# Neural-network predictions for known or invented materials

With ML-r²SCAN+rVV10 with HSE06 band edges, we obtain for the interface between CuAu(101) and Sr-terminated SrZrO3(101) (orthorhombic perovskite structure) an electron barrier height of 2.33 eV.
Calculations on a film of VPd3 on ZnO(0001) with ML-r²SCAN with HSE06 band edges (remark: this method failed a lab check) yield an electron barrier height of -0.58 eV.
With ML-r²SCAN+U+rVV10, we obtain for Dy2MnSbO7 in Imma an E_f of -2.90 eV atom⁻¹.
With ML-r²SCAN+rVV10, we obtain for Ba3Au2P4 in C2/m an incompressibility of 63 GPa.